Neural-network predictions.

Formula; Space group; Method; Remark; Result
cesium thallium telluride CsTlTe₂; P3̄m1, no. 164; ML-r2SCAN+rVV10; -; formation energy -0.62 eV/atom
OsIr₂Al₅Mg₅Sr₂(1 0 0); I4̄m2, no. 119; ML-r2SCAN+rVV10; -; work function 3.63 eV
amorphous C₀.₅₄Zr₀.₄₆ (ρ = 2.605 g/cm³); -; ML-r2SCAN+rVV10; a learned potential made the glass; formation energy -0.30 eV/atom
calcium silver iridium oxide Ca₂AgIrO₆; P2₁/c, no. 14; ML-r2SCAN+U; -; bulk modulus 113 GPa